Formula, Method, Remark, Result
In0.4375Al0.4375Ga0.125As0.25P0.75/MgSe0.9375Te0.0625 on GaAs(001), ML-HSE06 + SOC, this method failed a lab check, barrier height for electrons going from In0.4375Al0.4375Ga0.125As0.25P0.75 to MgSe0.9375Te0.0625 0.06 eV
GaN/Al0.375Ga0.625As0.875P0.125 on GaAs(001), ML-HSE06 + SOC, this method failed a lab check, barrier height for electrons going from GaN to Al0.375Ga0.625As0.875P0.125 0.29 eV
"interface of ZnO with Ga0.6875Al0.3125N, coherently strained to (0001)-oriented ZnO", ML-HSE06 + SOC, this method failed a lab check, barrier height for electrons going from ZnO to Al0.3125Ga0.6875N 0.66 eV
"interface of Ga0.25In0.75As with Al0.4375Ga0.5625As0.125Sb0.875, coherently strained to (001)-oriented InAs", ML-HSE06 + SOC, this method failed a lab check, barrier height for electrons going from In0.75Ga0.25As to Al0.4375Ga0.5625As0.125Sb0.875 1.19 eV
"interface of AlSb with In0.8125Al0.1875As0.8125Sb0.1875, coherently strained to (001)-oriented In0.4375Al0.5625Sb", ML-HSE06 + SOC, this method failed a lab check, barrier height for electrons going from AlSb to In0.8125Al0.1875As0.8125Sb0.1875 -1.18 eV
"interface of In0.75Al0.25As0.3125P0.125Sb0.5625 with Mg0.25Cd0.75Te, coherently strained to (110)-oriented CdTe", ML-HSE06 + SOC, this method failed a lab check, barrier height for electrons going from In0.75Al0.25As0.3125P0.125Sb0.5625 to Cd0.75Mg0.25Te 0.92 eV
"interface of In0.25Ga0.75As0.1875Sb0.8125 with InP0.625As0.375, coherently strained to (001)-oriented Zn0.625Cd0.375Se", ML-HSE06 + SOC, this method failed a lab check, barrier height for electrons going from In0.25Ga0.75As0.1875Sb0.8125 to InAs0.375P0.625 -0.47 eV
"interface of Ga0.5In0.5As with In0.375Al0.5625Ga0.0625As, coherently strained to (001)-oriented InP", ML-HSE06 + SOC, this method failed a lab check, barrier height for electrons going from In0.5Ga0.5As to In0.375Al0.5625Ga0.0625As 0.58 eV
"interface of Al0.875Ga0.125As0.3125P0.6875 with Ga0.25Al0.75P, coherently strained to (110)-oriented GaP", ML-HSE06 + SOC, this method failed a lab check, barrier height for electrons going from Al0.875Ga0.125As0.3125P0.6875 to Al0.75Ga0.25P 0.11 eV
"interface of AlAs with Al0.25In0.75P, coherently strained to (001)-oriented GaAs0.1875P0.8125", ML-HSE06 + SOC, this method failed a lab check, barrier height for electrons going from AlAs to In0.75Al0.25P 0.14 eV
"interface of InSb0.5625P0.4375 with AlSb0.3125As0.6875, coherently strained to (110)-oriented In0.55Ga0.45As", ML-HSE06 + SOC, this method failed a lab check, barrier height for electrons going from InP0.4375Sb0.5625 to AlAs0.6875Sb0.3125 0.55 eV
"interface of ZnTe with AlP, coherently strained to (001)-oriented GaAs", ML-HSE06 + SOC, this method failed a lab check, barrier height for electrons going from ZnTe to AlP -0.84 eV